Surrogate-model predictions

## ZrO2 in P21/c, As migration by the interstitial mechanism, monoclinic, charge +3
ML-predicted r²SCAN results
migration barrier: 3.07 eV

## cassiterite (SnO$_2$), complex of Ga at the Sn position and Si at the Sn position (Ga$_{\mathrm{Sn}}$–Si$_{\mathrm{Sn}}$)
ML-predicted HSE results
E$_{bind}$ (neutral defects, positive means attraction): 0.59 eV

## theta-Al$_2$O$_3$ in C2/m, complex of Ca at the Al position and Ge at the Al position (Ca$_{\mathrm{Al}}$–Ge$_{\mathrm{Al}}$)
estimated HSE results
E$_{bind}$ (p-type limit, E$_F$ = E$_v$, positive means attraction): -0.2 eV

## ordered ferroelectric Hf$_{0.5}$Zr$_{0.5}$O$_2$, interstitial P (P$_{\mathrm{i}}$) diffusion, charge state +1
ML-estimated r²SCAN results
migration barrier: 1.13 eV

## m-HfO$_2$, complex of In at the Hf position and Te at the O position (In$_{\mathrm{Hf}}$–Te$_{\mathrm{O}}$)
estimated HSE results
remark: shallow levels aren't counted
(+5/+3) defect level below the bottom of the conduction band: 4.62 eV

## 4H-SiC, complex of Ge at the Si position and Li at the C position (Ge$_{\mathrm{Si}}$–Li$_{\mathrm{C}}$)
ML-predicted HSE results
E$_{bind}$ ((Ge$_{\mathrm{Si}}$-Li$_{\mathrm{C}}$)$^{0}$ formed from Ge$_{\mathrm{Si}}^{0}$ + Li$_{\mathrm{C}}^{0}$, positive means attraction): 0.44 eV

## wurtzite ZnO in P63mc, interstitial F next to interstitial Zn
surrogate HSE results
E$_{bind}$ (neutral defects, positive means attraction): 3.38 eV

## zinc-blende GaP in F-43m, Fe on Ga's site next to Ga on P's site
surrogate HSE results
E$_{bind}$ ((Fe$_{\mathrm{Ga}}$-Ga$_{\mathrm{P}}$)$^{0}$ formed from Fe$_{\mathrm{Ga}}^{0}$ + Ga$_{\mathrm{P}}^{0}$, positive means attraction): 1.02 eV

## zinc-blende GaAs, complex of B at the Ga position and Cl at the As position (B$_{\mathrm{Ga}}$–Cl$_{\mathrm{As}}$)
estimated HSE results
remark: shallow levels aren't counted
(+2/0) defect level above the top of the valence band: 0.87 eV

## ceria (CeO$_2$) in Fm$\bar{3}$m, complex of As at the Ce position and Sc at the Ce position (As$_{\mathrm{Ce}}$–Sc$_{\mathrm{Ce}}$)
surrogate HSE results
E$_{bind}$ (neutral defects, positive means attraction): 2.53 eV

## Ge-I, complex of substitutional Ga and substitutional Zn (Ga$_{\mathrm{Ge}}$–Zn$_{\mathrm{Ge}}$)
ML-estimated HSE results
remark: shallow levels aren't counted
(−2/−3) defect level above the top of the valence band: 0.5 eV

## zircon (ZrSiO$_4$), complex of Be at the Si position and P at the O position (Be$_{\mathrm{Si}}$–P$_{\mathrm{O}}$)
estimated HSE results
E$_{bind}$ (p-type limit, E$_F$ = E$_v$, positive means attraction): 4.95 eV